Estimates for ideal, clean interfaces

film of FeRh(110) (Pm-3m) on ZrO2(110) (Pca2_1) by ML-r2SCAN+rVV10 (remark: this method failed a lab check: work of separation) => work of separation (WoS) 1.8 J/m^2
film of MoB2(10-14) (R-3m) on TaB2(10-12) (P6/mmm) by ML-r2SCAN+rVV10 => work of separation (WoS) 3.1 J/m^2
film of Cu2S(101) (P4_32_12) on CaS(100) (Fm-3m) by ML-r2SCAN+rVV10 => work of separation (WoS) 0.7 J/m^2
Ir(111)–MgF2(100) interface by ML-r2SCAN+rVV10 (remark: this method failed a lab check: a work of adhesion's change between two substrates) => interfacial cleavage energy 0.4 J/m^2